Crystal; Symmetry; Theory; Shear modulus [GPa]
Ti8V4Si2B8N3; #146; ML-DFT (r2SCAN); 189
CuIrTe3; R-3m; ML-r²SCAN+rVV10; 22.0